Estimates for ideal, clean interfaces

formula, functional, remark, result
R-3m LaSb5O12(10-14) on P-4m2 InGaAs2(100) [zincblende (110)], estimated r2SCAN+rVV10, -, work of separation per unit area 0.89 J m⁻²
antifluorite Rh2P(110) on top of orthorhombic Ag2SiO3(001), estimated r2SCAN+rVV10, this method failed a lab check: work of separation, work of separation per unit area 1.88 J m⁻²
Fm-3m Yb(111) on C2/c GdNbO4(22-1), estimated r2SCAN+rVV10, this method failed a lab check: work of separation, work of separation per unit area 1.64 J m⁻²
tetragonal TiGa3(101) on top of orthorhombic K2PtS2(011), estimated r2SCAN+rVV10, this method failed a lab check: work of separation, work of separation per unit area 0.65 J m⁻²
hexagonal Ru(0001) on top of cubic Na2Se(111), estimated r2SCAN+rVV10, this method failed a lab check: work of separation, work of separation per unit area 0.76 J m⁻²
cubic SrMg(100) on top of monoclinic CuAl(001), estimated r2SCAN+rVV10, -, work of separation per unit area 2.31 J m⁻²
tetragonal Sr2ZnN2(001) on top of tetragonal CaO2(001), estimated r2SCAN+rVV10, -, work of separation per unit area 0.83 J m⁻²
film of In(101) on GaN(10−10), estimated r2SCAN+rVV10, this method failed its lab check, interface separation energy 1.28 J m⁻²
cubic ZrRu(111) on top of bcc V(110), estimated r2SCAN+rVV10, -, work of separation per unit area 4.82 J m⁻²
tetragonal TiGa3(112) on top of tetragonal Hf5Te4(100), estimated r2SCAN+rVV10, -, work of separation per unit area 1.13 J m⁻²
CsCl-type LiTl(110) on top of trigonal TiTe2(0001), estimated r2SCAN+rVV10, -, work of separation per unit area 0.81 J m⁻²
cubic ScSb(100) on top of hexagonal Ru(10-11), estimated r2SCAN+rVV10, -, work of separation per unit area 2.99 J m⁻²
film of AgMg(110) on Pd2Si(11−21), estimated r2SCAN+rVV10, "this method has passed no lab check, and failed one on pairs that react", interface separation energy 2.35 J m⁻²
bcc V(100) on top of cubic Xe(111), estimated r2SCAN+rVV10, this method failed a lab check: work of separation, work of separation per unit area 0.21 J m⁻²
cubic BP(110) on top of marcasite-type OsSb2(110), estimated r2SCAN+rVV10, -, work of separation per unit area 1.9 J m⁻²
cubic LuPd(110) on top of α-MoB(001), estimated r2SCAN+rVV10, -, work of separation per unit area 3.24 J m⁻²
bcc W(110) on top of cubic FeRh(111), estimated r2SCAN+rVV10, -, work of separation per unit area 4.81 J m⁻²
film of Mo(110) on PbWO4(101), estimated r2SCAN+rVV10, this method failed a lab check: a work of adhesion's change between two substrates, interface separation energy 0.85 J m⁻²
Fm-3m Ni(100) on C2/m Nb6C5(11-1), estimated r2SCAN+rVV10, -, work of separation per unit area 3.58 J m⁻²
rhombohedral Pt2Te3(0001) on top of rhombohedral CsICl2(01-12), estimated r2SCAN+rVV10, this method failed a lab check: work of separation, work of separation per unit area 0.17 J m⁻²
film of Hf(0001) on PtCoO2(01−12), estimated r2SCAN+rVV10, "this method has passed no lab check, and failed one on pairs that react", interface separation energy 4.46 J m⁻²
cubic YH2(110) on top of tetragonal CdZnTe2(100) [zincblende (110)], estimated r2SCAN+rVV10, this method failed a lab check: work of separation, work of separation per unit area 1 J m⁻²
tetragonal TiGa3(101) on top of orthorhombic Ir3Si4(100), estimated r2SCAN+rVV10, -, work of separation per unit area 2.95 J m⁻²
C15 NdPt2(110) on top of tetragonal Na2HgO2(110), estimated r2SCAN+rVV10, this method failed a lab check: work of separation, work of separation per unit area 2.04 J m⁻²
I4/mmm MoSi2(001) on Fm-3m BaTe(100), estimated r2SCAN+rVV10, this method failed a lab check: work of separation, work of separation per unit area 0.85 J m⁻²
α-Ga(001) on top of A15 Nb3Te(100), estimated r2SCAN+rVV10, -, work of separation per unit area 3.01 J m⁻²
Fd-3m CoCr2O4(100) on Fm-3m GeTe(100), estimated r2SCAN+rVV10, -, work of separation per unit area 1.3 J m⁻²
bcc Nb(100) on top of cubic V3Sn(100), estimated r2SCAN+rVV10, -, work of separation per unit area 4.13 J m⁻²
Fm-3m Co2MnGe(110) on P21/m TaSe3(10-2), estimated r2SCAN+rVV10, -, work of separation per unit area 1.33 J m⁻²
hcp Os(10-11) on top of hexagonal WS2(0001), estimated r2SCAN+rVV10, this method failed a lab check: work of separation, work of separation per unit area 1.17 J m⁻²
Fm-3m ThP(100) on F-43m ZnSe(110), estimated r2SCAN+rVV10, this method failed a lab check: work of separation, work of separation per unit area 0.7 J m⁻²
cubic LuRh2(110) on top of tetragonal HfO2(001), estimated r2SCAN+rVV10, this method failed a lab check: work of separation, work of separation per unit area 2.07 J m⁻²